Note: every value here is a machine-learned estimate of the named method's result; none was calculated or measured. Some random noise has been added.

The predicted dopant segregation energy (positive if the dopant prefers the semiconductor interior to every interface site) for one Bi atom in place of a host Si atom where Ru meets SiGe(110) (remark: an idealized interface), using estimated r2SCAN, is -1.4 eV.
Within the estimated HSE06 approximation, the association energy (energy released on pairing, with all species neutral) for Se on the As sublattice as a nearest neighbour of one Na atom in place of a host Al atom in AlAs takes the value about 2.6 eV.
The estimated HSE06 prediction for the defect binding energy (pair and separate parts all uncharged, positive means bound) of substitutional Mn on the Ge site and Zn at an interstitial site on neighbouring sites in SiGe is 2.2 eV.
Density functional theory with estimated HSE06 puts the pair binding energy (neutral charge states, negative if unbound) for the nearest-neighbour configuration of substitutional Se on the O site and a single Sb atom replacing O in β-Ga2O3 at -0.7 eV.
In the case of Pt3Sn(111) deposited over Zr at 9.8 atoms per nm² on rutile-type MgF2(101) (remark: not checked against measurements), the interfacial work of separation (both surfaces relaxed, impurity retained by the one that binds it more strongly) from estimated r2SCAN is about 1.1 J/m².
The estimated r2SCAN functional places the work of separation (relaxed, with the impurity staying on whichever surface gives the lower energy) for the Mo(110)/Co-ended CoSi(111) (FeSi structure) junction incorporating S at 12.1 atoms per nm² (remark: not checked against measurements) at about 1.2 J/m2.
System: the H_i defect attached to a monovacancy with two Te substituted in its first shell in germanium; functional: estimated HSE06; incremental binding energy (separate cluster and interstitial minus the combined complex, all neutral): about 1.8 eV.
For an interstitial Al atom paired with one Ni atom in place of a host Sn atom at nearest-neighbour distance in SnO2 (P42/mnm), the binding energy (drop in energy from two distant neutral defects to one neutral pair) at the estimated HSE06 level of theory is 3.82 eV.
In this work, the binding energy (neutral pair relative to its separate neutral parts, positive if bound) for the 1NN complex of S on the Te sublattice with Br at a site normally held by Te in CdTe at the estimated HSE06 level is 0.2 eV.
Using estimated r2SCAN, we find that the best-site segregation energy (interface minus semiconductor interior) for one Au atom in an interstitial position sitting between the NiGe (MnP type) film and the Si(001) surface (remark: an idealized interface) is -2.6 eV.
Next is interstitial Cr adjacent to an extra Ru atom between lattice sites in bulk 2H-MoS2, where estimated HSE06 puts the complex binding energy (sum of the two neutral formation energies minus that of the neutral pair) at 1.4 eV.
We consider the Cu(111)/WO3(010) (monoclinic tungsten trioxide structure) interface with a sheet density of 2.7e14 B atoms per cm² (remark: not checked against measurements), for which the estimated r2SCAN film-substrate work of separation (including relaxation, with the impurity remaining on the surface where it is more stable) is about 0.5 J/m2.
In the case of bulk 2H-WS2 containing substitutional As on the S site and the B-on-W substitution as nearest neighbours, the neutral-state binding energy from estimated HSE06 is about 0.9 eV.
If you need the neutral-state binding energy for Y on the Si sublattice and an empty Ge lattice site on neighbouring sites in SiGe, estimated HSE06 gives about 3.1 eV.
The estimated r2SCAN+rVV10 number for the relaxed work of separation of an overlayer of Ga(010) on CaTiO3(001) (orthorhombic perovskite structure) with N at 0.71 monolayer coverage at the buried interface (remark: this method failed a lab check: a work of adhesion's change between two substrates) is 0.6 J/m².
Property: pair binding energy (energy of the isolated neutral defects minus that of the neutral pair); system: Sb occupying one S site adjacent to a single Cl interstitial in bulk 2H-WS2; estimated HSE06 value: 0.57 eV.
